Crystal, Symmetry, System, Method, Remark, Result
NiRh2B (111) surface, Pnma, -, ML-DFT (r2SCAN), -, E_surf 2.33 J m-2
Y2Cu2Ni4Sn2Rh, P21/m, -, ML-DFT (r2SCAN), -, E_f -0.41 eV atom⁻¹
La4Y2Cu6Ge3, Ima2, -, ML-DFT (r2SCAN), -, bulk modulus 71 GPa
strontium fluoride (110) surface, Pa-3, from the bulk band edges, ML-DFT (r2SCAN), -, ionization potential (IP) 7.46 eV
InAs0.875Sb0.125/In0.5Al0.5As heterojunction (substrate: ZnTe(001)), -, -, ML-HSE06 with spin–orbit coupling, this method failed a lab check, CBO (second layer − the first layer) 0.64 eV
fcc gold, -, Se at infinite dilution, ML-DFT (r2SCAN), -, solution energy E_sol (elemental solute reference) 1.04 eV
melt-quenched amorphous Si24.1Zr8.6Al6.2O33.6N27.5, -, -, ML-r2SCAN+rVV10, a learned potential made the glass, density (d) 3.49 g/cm³
HfW2/AlGaSb2(001) Schottky contact, -, -, ML-DFT (r2SCAN), -, specific interface energy γ_i 0.82 J m-2